Learned estimates of DFT results (not simulated directly):

amorphous Si62Al21La17 oxide was studied in an ML model of a learned potential, where its mass density (ρ) equals 3.1 g/cm3.
Within an ML model of a learned potential, amorphous (SrO)0.383(SiO2)0.317(TiO2)0.208(Ta2O5)0.093 is found to have a mass density (ρ) of 4.5 g/cm3.
amorphous Ge57Sr28Al15 oxide was studied in an ML model of a learned potential, where its mass density (ρ) equals 3.8 g/cm3.
Within an ML model of a learned potential, amorphous Ge14As49Se33S4 (at.%) is found to have a mass density (ρ) of 4.3 g/cm3.
amorphous Sb37Te5S58 (at.%) was studied in an ML model of a learned potential, where its mass density (ρ) equals 4.2 g/cm3.
amorphous Si0.43Al0.34Y0.23O1.45N0.18 was studied in an ML model of a learned potential, where its mass density (ρ) equals 3.3 g/cm3.
Within an ML model of a learned potential, amorphous As32Ge26Se10S32 is found to have a mass density (ρ) of 3.8 g/cm3.
amorphous Si0.83Sc0.17O1.21N0.47 was studied in an ML model of a learned potential, where its mass density (ρ) equals 2.7 g/cm3.
amorphous Sb30Ge7Se63 was studied in an ML model of a learned potential, where its mass density (ρ) equals 4.9 g/cm3.
Within an ML model of a learned potential, amorphous Si0.37Ta0.35La0.28O1.02N0.68 is found to have a mass density (ρ) of 6.0 g/cm3.
Within an ML model of a learned potential, amorphous Si0.6Al0.28Ti0.12O1.7N0.11 is found to have a mass density (ρ) of 2.5 g/cm3.
amorphous Si0.59Sr0.28Al0.13O1.05N0.41 was studied in an ML model of a learned potential, where its mass density (ρ) equals 3.2 g/cm3.